Estimates for ideal, clean interfaces

SnSe(010) [Cmcm] deposited on PbFCl-type NdSF(001)
functional: surrogate r2SCAN+rVV10
work of separation: 0.36 J m⁻²

pyrochlore Bi2Ru2O7(100) deposited on rutile-type IrO2(110)
functional: surrogate r2SCAN+rVV10
work of separation: 1.84 J m⁻²

W(110) on an Al2SiO5(101) substrate
functional: surrogate r2SCAN+rVV10
remark: this method failed a lab check: a work of adhesion's change between two substrates
work of separation: 1.42 J m⁻²

cubic MgPd(111) deposited on β-BaO2H2(001)
functional: surrogate r2SCAN+rVV10
remark: this method failed a lab check: work of separation
work of separation: 1.06 J m⁻²

Pb(111) on a TaN-terminated tungsten carbide-structured TaN(10−11) substrate
functional: surrogate r2SCAN+rVV10
remark: this method has passed no lab check, and failed one on pairs that react
work of separation: 1.64 J m⁻²

trigonal Sb2Te(0001) deposited on CsCl-type TbMg(100)
functional: surrogate r2SCAN+rVV10
work of separation: 2.5 J m⁻²

Cu3Au-type HfIr3(100) deposited on cubic PbS(100)
functional: surrogate r2SCAN+rVV10
remark: this method failed a lab check: work of separation
work of separation: 2.3 J m⁻²

ζ-Fe2N-type W2C(010) deposited on B2 TbZn(110)
functional: surrogate r2SCAN+rVV10
work of separation: 3.87 J m⁻²

P6/mmm LaCu2(10-11) on P63/mmc MoS2(0001)
functional: surrogate r2SCAN+rVV10
remark: this method failed a lab check: work of separation
work of separation: 1.19 J m⁻²

orthorhombic AuSn4(001) deposited on cubic NbO(110)
functional: surrogate r2SCAN+rVV10
work of separation: 1.65 J m⁻²

P63/mmc La(0001) on Pnnm RuAs2(101)
functional: surrogate r2SCAN+rVV10
remark: this method failed a lab check: work of separation
work of separation: 3.11 J m⁻²

Zr(0001) on an YF3(010) substrate
functional: surrogate r2SCAN+rVV10
remark: this method failed a lab check: a work of adhesion's change between two substrates
work of separation: 0.79 J m⁻²

R-3m PtCoO2(0001) on P63/mmc Zn(10-10)
functional: surrogate r2SCAN+rVV10
work of separation: 4.65 J m⁻²

P4/mmm FePd(101) on P312 SrGeTeO6(11-20)
functional: surrogate r2SCAN+rVV10
remark: this method failed a lab check: work of separation
work of separation: 2.02 J m⁻²

P63/mmc PtSn(10-11) on Fm-3m Co2FeAl(100)
functional: surrogate r2SCAN+rVV10
work of separation: 3.35 J m⁻²

trigonal CaI2(0001) deposited on α-Li3N(10-10)
functional: surrogate r2SCAN+rVV10
work of separation: 0.23 J m⁻²

hexagonal YGa2(0001) deposited on cubic La(111)
functional: surrogate r2SCAN+rVV10
work of separation: 2.47 J m⁻²

ReO3-type ScF3(110) deposited on monoclinic ZrS3(001)
functional: surrogate r2SCAN+rVV10
work of separation: 0.15 J m⁻²

trigonal HfTe2(0001) deposited on chalcopyrite CaGeN2(110)
functional: surrogate r2SCAN+rVV10
remark: this method failed a lab check: work of separation
work of separation: 0.42 J m⁻²

rhombohedral Bi(0001) deposited on bct In(101)
functional: surrogate r2SCAN+rVV10
work of separation: 0.55 J m⁻²

hexagonal Zn(0001) deposited on α-CaF2(111)
functional: surrogate r2SCAN+rVV10
remark: this method failed a lab check: work of separation
work of separation: 0.43 J m⁻²

Cmcm TaB(001) on Fm-3m CaF2(111)
functional: surrogate r2SCAN+rVV10
remark: this method failed a lab check: work of separation
work of separation: 0.88 J m⁻²

hexagonal Ti(0001) deposited on tetragonal Zr3GeO8(101)
functional: surrogate r2SCAN+rVV10
remark: this method failed a lab check: work of separation
work of separation: 3.63 J m⁻²

FeSi-type PdGa(110) deposited on cubic Ti2C(110)
functional: surrogate r2SCAN+rVV10
work of separation: 3.92 J m⁻²